film of RbNdSe2 (10-14) on hexagonal MoTe2 (0001) / ML-r²SCAN+rVV10 with HSE06 band edges (remark: 4f levels left out) / valence offset (film less substrate) 0.01 eV
film of AlP (100) on LaVO4 (010) / ML-r²SCAN+rVV10 with HSE06 band edges / valence offset (film less substrate) 3.48 eV
film of BaZnO2 (10-10) on RbCl (110) / ML-r²SCAN+rVV10 with HSE06 band edges / valence offset (film less substrate) 1.73 eV
Fm-3m SnTe(111) on I-42d CuInSe2(110) / ML-r²SCAN+rVV10 with HSE06 band edges / valence offset (film less substrate) 0.85 eV
film of Na2S (111) on TiO2 (110) (P42/mnm) / ML-r²SCAN+rVV10 with HSE06 band edges / valence offset (film less substrate) 2.17 eV
film of LaCuOSe (100) on rhombohedral Al2O3 (0001) / ML-r²SCAN+rVV10 with HSE06 band edges / valence offset (film less substrate) 3.20 eV
film of CsAgO (110) on Sb2Te3 (0001), coincidence cell 2 / ML-r²SCAN+rVV10 with HSE06 band edges / valence offset (film less substrate) -0.24 eV
film of XeF2 (110) on rhombohedral MoS2 (0001) / ML-r²SCAN+rVV10 with HSE06 band edges / valence offset (film less substrate) -2.39 eV
P-3m1 La2O3(0001) on R-3m KSmS2(0001) / ML-r²SCAN+rVV10 with HSE06 band edges (remark: 4f levels left out) / valence offset (film less substrate) -3.03 eV
film of InPS4 (100) on CaF2 (110) / ML-r²SCAN+rVV10 with HSE06 band edges / valence offset (film less substrate) 1.57 eV
Fm-3m CdF2(110) on R-3m GeSb2Te4(0001) / ML-r²SCAN+rVV10 with HSE06 band edges / valence offset (film less substrate) -3.91 eV
film of PrScO3 (100) on hexagonal MoS2 (0001) / ML-r²SCAN+rVV10 with HSE06 band edges (remark: 4f levels left out) / valence offset (film less substrate) -1.30 eV
P-4m2 Ga2AsP(100) [zincblende (110)] on Pm-3m CsHgF3(100) / ML-r²SCAN+rVV10 with HSE06 band edges / valence offset (film less substrate) 1.70 eV
film of BaF2 (110) on Si (111) / ML-r²SCAN+rVV10 with HSE06 band edges / valence offset (film less substrate) -5.25 eV
film of LuNiSb (110) on Ba2MgWO6 (100) / ML-r²SCAN+rVV10 with HSE06 band edges / valence offset (film less substrate) 3.94 eV
film of AgAuF4 (100) on GaAs (110) / ML-r²SCAN+rVV10 with HSE06 band edges / valence offset (film less substrate) -1.49 eV
film of ThO2 (111) on Th2N2Te (101) / ML-r²SCAN+rVV10 with HSE06 band edges / valence offset (film less substrate) -3.51 eV
I4/mcm Ba3SiO5(001) on R-3m BaGeF6(11-20) / ML-r²SCAN+rVV10 with HSE06 band edges / valence offset (film less substrate) 5.83 eV
Pnna BiNbO4(100) on R-3 SbI3(0001) / ML-r²SCAN+rVV10 with HSE06 band edges / valence offset (film less substrate) -1.23 eV
film of HfO2 (010) (Pbca) on Bi2Al4O9 (001), coincidence cell 3 / ML-r²SCAN+rVV10 with HSE06 band edges / valence offset (film less substrate) -1.11 eV
film of hexagonal BN (0001) on CaMg2Sb2 (0001) / ML-r²SCAN+rVV10 with HSE06 band edges / valence offset (film less substrate) -3.58 eV
film of cubic C (100) on HgO2 (001) (I4/mmm) / ML-r²SCAN+rVV10 with HSE06 band edges / valence offset (film less substrate) -0.34 eV
film of BaO2 (001) on WSe2 (0001), coincidence cell 2 / ML-r²SCAN+rVV10 with HSE06 band edges / valence offset (film less substrate) -0.68 eV
Pmc21 AlGaN2(010) [wurtzite (10-10)] on R-3m LiRhO2(0001) / ML-r²SCAN+rVV10 with HSE06 band edges / valence offset (film less substrate) -0.56 eV